ML-r2SCAN gives Sn2PtPdNb2 (I-42d) an elastic constant C33 of 227 GPa.

ML-r2SCAN predicts that ErPdSi3 (P2/m) has an elastic constant C33 of 207 GPa.

ML-r2SCAN predicts that Sn8IrSr2 (P4/mmm) has an elastic constant C33 of 98 GPa.

ML-r2SCAN gives AlGaCo2Fe2Ir2 (P-4m2) an elastic constant C33 of 277 GPa.

ML-r2SCAN predicts that TiSr (P63/mmc) has an elastic constant C33 of 58 GPa.

ML-r2SCAN gives Ca4C2N5 (C2/m) an elastic constant C33 of 144 GPa.

ML-r2SCAN gives AlGaIr2Ti2 (P-6m2) an elastic constant C33 of 267 GPa.

ML-r2SCAN gives BaMg9Al3 (C2/m) an elastic constant C33 of 81 GPa.

ML-r2SCAN gives Y2AsC (R3m) an elastic constant C33 of 172 GPa.

ML-r2SCAN gives CoMg2O4 (Imma) an elastic constant C33 of 238 GPa.

ML-r2SCAN+rVV10 gives C24H20Fe3N10O10 (P-1) an elastic constant C33 of 55 GPa.

ML-r2SCAN gives AuVMgP2 (R-3m) an elastic constant C33 of 208 GPa.

ML-r2SCAN predicts that Nb2FeS5 (C2/c) has an elastic constant C33 of 135 GPa.

ML-r2SCAN predicts that Ti3AsN (Cmcm) has an elastic constant C33 of 360 GPa.

ML-r2SCAN+rVV10 predicts that GaLa6P3Se2 (Amm2) has an elastic constant C33 of 117 GPa.

ML-r2SCAN predicts that PdRuMg (P-62m) has an elastic constant C33 of 209 GPa.